Learned estimates of DFT results for possibly hypothetical materials (not simulated directly).

crystal	symmetry	functional	imaginary dielectric function ε2 (interband only) at 0.75 eV
LiCo5GeB2Ru	Pmm2	ML-DFT (r2SCAN)	44.6
Ba2 Te3 Y1	No. 71	ML-r2SCAN+rVV10	2.03
Ag1 Au2 Cu4 Y3 Zn1	No. 187	ML-DFT (r2SCAN)	58
Ba5 Ga1 Ge10 Ir23 Lu5	No. 107	ML-DFT (r2SCAN)	32.3
Zn4Ge8Pd4Pt11	P-1	ML-DFT (r2SCAN)	44.4
ThGaSi	I41md	ML-DFT (r2SCAN)	62
Ba3 Ca1 Se8 Y3	No. 166	ML-r2SCAN+rVV10	0.226
Ca1 Mn1 Ni2	No. 115	ML-DFT (r2SCAN)	34.9
Ge3 Pd4 Sb1 Sn2	No. 115	ML-DFT (r2SCAN)	59
Ag3 Nb4 V2	No. 164	ML-DFT (r2SCAN)	72
Co4 Ir1	No. 15	ML-DFT (r2SCAN)	60
Pt2 Sc1 Zn2	No. 11	ML-DFT (r2SCAN)	40.1
Ca2Ag4AuGe3	P-4m2	ML-DFT (r2SCAN)	43.8
Ag9 Al2 Ba3 Rh10 Ti3	No. 187	ML-DFT (r2SCAN)	43.3
As3 Na1 Te1 V3	No. 156	ML-DFT (r2SCAN)	18.0
Au1 In3 Ti1	No. 107	ML-DFT (r2SCAN)	40.5
Ca2 Ge3 In1 Sc4	No. 115	ML-DFT (r2SCAN)	23.0
Cu2 Pd3 Sc1	No. 65	ML-DFT (r2SCAN)	33.5
Ba2 Ga3 Rh1	No. 194	ML-DFT (r2SCAN)	34.0
Ca2 La9 Pd3 Sc1	No. 119	ML-DFT (r2SCAN)	55
Cu6 Ga5 La3	No. 71	ML-DFT (r2SCAN)	50.9
In1 La3 Pd1	No. 221	ML-DFT (r2SCAN)	43.5
Se1 Ti1 Zr2	No. 12	ML-DFT (r2SCAN)	45.3
Ge4 Hf3 Pd4	No. 71	ML-DFT (r2SCAN)	32.8
Ba5 Ga4 In8 Mg8 Ru4	No. 10	ML-DFT (r2SCAN)	39.4
Sr3DyIn8	R3m	ML-DFT (r2SCAN)	53
Au2 V3 Zr1	No. 99	ML-DFT (r2SCAN)	43.1
C2 Lu2 Re1	No. 62	ML-DFT (r2SCAN)	19.2
Ir4 Si4 Tb1	No. 137	ML-DFT (r2SCAN)	26.8
Ge3 Hf1 Pd1 Pt2 Y2	No. 11	ML-DFT (r2SCAN)	28.3
Al1 K1 Mg1 Pd1	No. 216	ML-DFT (r2SCAN)	19.2
Ag1 In1 Pd1 Pt1	No. 216	ML-DFT (r2SCAN)	16.2